| Formula | Symmetry | System | Functional | Remark | Result |
|---|---|---|---|---|---|
| Y₂ZnF₈ | C2/m | - | ML-r²SCAN | without LO-TO splitting | highest Γ-point phonon frequency 533 cm-1 |
| Li₂CoGa | I4̄m2 | (1 0 2) slab | ML-r²SCAN | - | E_vac − EF 3.18 eV |
| BaZr(NdO₃)₂ | R3̄ | temp. 300 K | ML-r²SCAN | - | isotope-pure lattice thermal conductivity (LTC) 2.32 W m-1 K-1 |
| ZnAu2SnSe4 | C2/c | - | ML-HSE | - | predicted energy band gap 1.06 eV |
| Er₃PtS₃I₆ | Pmm2 | temp. 300 K | ML-r2SCAN+rVV10 | - | isotope-pure lattice thermal conductivity (LTC) 1.28 W m-1 K-1 |
| BaMg₂Ti₂O₇ | Imm2 | V_Ba migration, ion charge: 1, path: the easiest | ML-HSE06 on a learned potential's paths | - | migration energy 3.40 eV |
| SrPd₃O₄ | P4̄3n | - | ML-r²SCAN | - | predicted energy band gap 0.00 eV |
| In₂As₃N₇ | C2 | - | ML-r²SCAN | - | predicted energy band gap 1.68 eV |